Surrogate-model predictions

| formula | space group | case | functional | remark | result |
|---|---|---|---|---|---|
| alpha-quartz SiO2 | - | carbon-sodium pair (CO–NaSi) | estimated HSE06 | - | binding energy (positive if they attract) (C_O(+2) + Na_Si(-1) → C_O–Na_Si(+1)) 8.6 eV |
| zinc-blende Si0.5Ge0.5 | - | aluminum-oxygen pair (AlGe–OSi), ordered alloy | surrogate HSE06 | - | binding energy (positive if they attract) (Al_Ge(-1) + O_Si(+2) → Al_Ge–O_Si(+1)) 1.61 eV |
| theta-Al2O3 | C2/m | iron-hydrogen pair (Fe_i–H_i) | surrogate HSE06 | - | binding energy (positive if they attract) (Fe_i(+1) + H_i(-1) → Fe_i–H_i(0)) 1.21 eV |
| ZnO (zinc oxide) | - | sulfur-oxygen pair (S_O–O_i) | estimated HSE06 | - | binding energy (positive if they attract) (S_O(0) + O_i(+1) → S_O–O_i(+1)) 0.35 eV |
| β-Si3N4 | P6_3/m | magnesium-sodium pair (MgSi–NaSi) | ML-predicted HSE06 | - | binding energy (positive if they attract) (Mg_Si(-2) + Na_Si(-1) → Mg_Si–Na_Si(-3)) -0.3 eV |
| AlN (aluminum nitride) | - | arsenic-nickel pair (AsAl–NiAl) | ML-estimated HSE06 | shallow levels aren't counted | transition level above valence band (-1/-2) 4.85 eV |
| cubic Cu₂O | Pn-3m, No. 224 | B replacing Cu neighboring Cl replacing O | ML-estimated HSE06 | - | binding energy (positive if they attract) (B_Cu(0) + Cl_O(+1) → B_Cu–Cl_O(+1)) 1.21 eV |
| GaAs (gallium arsenide) | - | silicon-chlorine pair (Si_As–Cl_i) | ML-HSE06 | shallow levels aren't counted | transition level above valence band (0/-2) 1.17 eV |